Estimated by a model fitted to DFT

Fm-3m NaCl(110) on Pnma CaSnO3(001)
functional: surrogate r2SCAN+rVV10
separation work: 1 J/m^2

Fd-3m YRh2(110) on P-6m2 TaN(11-20)
functional: surrogate r2SCAN+rVV10
separation work: 3.8 J/m^2

R-3m Pt3Te4(0001) on Pm-3m YbHg(111)
functional: surrogate r2SCAN+rVV10
separation work: 1.4 J/m^2

I4/mcm CoSn2(100) on P2/c MgWO4(010)
functional: surrogate r2SCAN+rVV10
remark: this method failed a lab check: work of separation
separation work: 0.3 J/m^2